{"formula": "TiIrAl3 intermetallic", "sg": "Cmcm", "case": "(001) face", "xc": "ML-RPBE", "CO adsorption energy (RPBE) [eV]": -1.4}
{"formula": "Ac2La5CoSi10Au4", "sg": "Immm", "case": "(001) face", "xc": "ML-RPBE", "DFT (RPBE) adsorption energy for N* [eV]": -0.8}